Machine-learning estimates, not calculations

Task: estimate the surrogate HSE result for a Sr–O defect pair (Sr$_{\mathrm{Al}}$–O$_{\mathrm{Al}}$) in theta-aluminium oxide (remark: shallow levels aren't counted).
Answer: (−/2−) defect level above the top of the valence band 3.88 eV